Predictions of a model fitted to DFT for real and hypothetical materials (not first-principles results).

With ML-r2SCAN with HSE06 band edges, we obtain for Mn on Ag's site in HgAgSF in P4/nmm (remark: further charges may be stable) a (1+/0) defect level above the top of the valence band of 1.14 eV.